Wherever a method is named below, the value is a machine-learned estimate of what it would give, not a calculation or measurement. Some random noise has been added.

According to estimated r2SCAN, the interfacial work of separation for an overlayer of Cd(0001) on TiO2-ended BaTiO3(001) (cubic perovskite structure) with S at a dose of 1.2e15 cm^-2 at the buried interface (remark: not checked against measurements) equals 0.04 J/m2.
In the estimated r2SCAN description of a film of NiAl(110) on V2C(111) (ζ-Fe2N structure) with H impurities at 3.0e14 cm⁻² at the interface (remark: not checked against measurements), the film-substrate work of separation (including relaxation, with the impurity remaining on the surface where it is more stable) is about 2.08 J/m2.
If estimated HSE06 is used for the InAsV cluster in silicon, the resulting total binding energy (energy released on assembling the neutral cluster from isolated neutral defects) is 4.1 eV.
The value we adopt for the estimated HSE06 pairing energy (isolated neutral defects minus neutral pair, positive if bound) of one Pd atom in place of a host Al atom and one Co atom in an interstitial position side by side in θ-Al2O3 is about 2.41 eV.
Estimated pair stabilization energy (energy saved by combining two neutral defects into a neutral complex) for Be at a site normally held by Al immediately neighbouring Cl on the O sublattice in α-Al2O3 (estimated HSE06): 7.6 eV.
Q: What is the estimated r2SCAN interface segregation energy (referenced to the dopant inside the semiconductor, negative if the best interface site attracts it) for an interstitial Ti atom at the interface between LaCu2 and Si(111) (remark: an idealized interface)? A: -1.0 eV.
